Estimated by a model fitted to DFT

Formula; Theory; Work of separation [J/m²]
trigonal Ti6O (0001) on hexagonal TaB2 (0001); ML-estimated r²SCAN+rVV10; 7.9
tetragonal LiOH (001) on tetragonal ZrO2 (001); ML-estimated r²SCAN+rVV10; 0.7